Estimated by a model fitted to DFT

At the ML-estimated HSE06 level, an interstitial Na atom paired with substitutional Y on the Si site at nearest-neighbour distance in α-quartz SiO2 (remark: shallow levels aren't counted) shows a transition level for +1/0 relative to the VBM of 1.23 eV.
At the ML-estimated HSE06 level, the nearest-neighbour pair of the Zr_Hf substitutional defect and a vacancy left by a missing Zr atom in Hf0.5Zr0.5O2 in hafnia's polar orthorhombic form, with Hf and Zr in alternate (001) planes (remark: shallow levels aren't counted) shows an energy of the -1/-2 transition above the valence band top of 1.82 eV.
At the ML-predicted HSE06 level, an O interstitial beside a Li interstitial in beta-Ga2O3 (C2/m) (remark: shallow levels aren't counted) shows a +2/+1 level relative to the VBM of 0.97 eV.
At the surrogate HSE06 level, the Ca_Al-W_Al complex in α-Al2O3 (remark: shallow levels aren't counted) shows a (+1/0) level measured from the valence band maximum of 3.88 eV.
According to ML-estimated HSE06, the P vacancy paired with a V_P vacancy in zinc-blende GaP (F-43m) (remark: shallow levels aren't counted) has a ε(+2/0) − E_V of 0.69 eV.
According to ML-estimated HSE06, the B_Sn-Li_Sn complex in rutile SnO2 (remark: shallow levels aren't counted) has a -2/-3 ionization level above the VBM of 2.01 eV.
At the estimated HSE06 level, Ag occupying one Al site as a nearest neighbour of one Ga atom in place of a host As atom in cubic AlAs (remark: shallow levels aren't counted) shows a position of the -2/-3 level above the VBM of 2.04 eV.
According to estimated HSE06, a complex of one Hf atom in place of a host Ga atom and the Ca_Ga substitutional defect at nearest-neighbour separation in wurtzite GaN (remark: shallow levels aren't counted) has a (+1/0) level measured from the valence band maximum of 0.15 eV.
According to ML-estimated HSE06, Sc on C's site next to vanadium (V, which isn't a vacancy) on C's site in C (Fd-3m) (remark: shallow levels aren't counted) has a (+1/+2) charge transition level above the VBM of 0.73 eV.
According to ML-estimated HSE06, a nearest-neighbor pair of a N interstitial and a Zn_Si substitution in Si2N2O (Cmc21) (remark: shallow levels aren't counted) has a transition level above valence band (-2/-3) of 4.67 eV.
At the ML-HSE06 level, Hf substituting for Zr paired with S occupying one O site at nearest-neighbour distance in monoclinic ZrO2 (remark: shallow levels aren't counted) shows a +2/0 thermodynamic level (from VBM) of 1.95 eV.
At the ML-HSE06 level, the Hf_B substitutional defect and C occupying one B site on neighbouring sites in h-BN (P63/mmc) (remark: shallow levels aren't counted) shows a thermodynamic charge transition level (0/-1) from the valence band of 4.56 eV.